Rough figures, taken from calculations and perturbed at random

formula & space group & system & theory & remark & result \\
\hline
monoclinic HfO2 & - & Ti on the Hf sublattice next to a single Y atom replacing Hf & approximate HSE06 & - & fixed-charge binding energy (q = -3) -0.52 eV \\
m-ZrO2 & - & C on O's site next to Sr on Zr's site & approximate HSE06 & - & binding energy of the complex formed via C_O(+2) + Sr_Zr(-2) → C_O–Sr_Zr(0) 1.75 eV \\
α-Al2O3 & - & F_O-Ge_Al complex & approximate HSE06 & some electrons of F_O–Ge_Al(-4) may be the host's own; some electrons of Ge_Al(-3) may be the host's own & binding energy (Fermi level at the conduction band's bottom) 2.41 eV \\
diamond cubic Si & Fd-3m & C_i-F_i complex & approximate HSE06 & - & transition level for 0/-1 relative to the VBM 1 eV \\
4H-SiC & - & B-on-C substitution immediately neighbouring a single Si vacancy & approximate HSE06 & B_C–v_Si can rearrange into a lower defect; v_Si can rearrange into a lower defect & defect-pair binding energy for B_C(+1) + v_Si(0) + 2 h⁺ → B_C–v_Si(+3) 2.58 eV \\
beta-Ga2O3 & C2/m & Li_Ga-Li_Ga pair & approximate HSE06 & Li_Ga–Li_Ga(-4) may not be converged & energy gain upon Li_Ga(-2) + Li_Ga(-2) → Li_Ga–Li_Ga(-4) -1.37 eV \\